ML-r2SCAN predicts that AlC₂P (P-3m1) has an estimated energy band gap of 0.57 eV.
ML-r2SCAN gives a neutral O vacancy (V_O) in MgO₃PdSr (C2/m) (O-rich) an E_f of 2.95 eV.
ML-HSE06 + spin-orbit coupling predicts that the junction between In₀.₀₆₂₅Al₀.₉₃₇₅As and In₀.₁₂₅Al₀.₈₇₅As₀.₂₅P₀.₇₅, (001) orientation, at the in-plane lattice constant of Al₀.₂₅Ga₀.₇₅As (remark: this method failed a lab check) has a valence band step from the second layer to the first layer of 0.27 eV.
ML-r2SCAN gives an isolated S impurity in V (Im-3m) a ΔH_sol (elemental solute reference) of -1.46 eV.